Estimates, from a fitted model

# ML-estimated Debye temperature [K]
BaSr2Sb2: 180
NiPSb: 350
Hf0.9Sc0.1: 230
P4/nmm BaSnP: 220
LaGa6Pt: 260
Ti0.02Mo0.98: 450
Rb3Fe2Cl9: 180
F2: 160
Ce3Ni: 140
I4/mmm MnPd2Si2: 330
LaHg4P12: 260
NiB2: 740
P4/mmm Cd8Lu2Cu: 200
Ag(NiSe)2: 220
K2Mg3P4H4O12: 450
P-6m2 ZrPdRh: 290
Ba0.92Ni4Sb6.3Sn5.7: 270
R-3 La3Pd4: 170
Hg2S7Os2: 190
Zr4Cu2O: 280
DySn4Ti2: 290
Mn0.8Sn0.2Se: 210
Sn3.4F0.6Ga: 200
Rb3Mg2SbO6: 360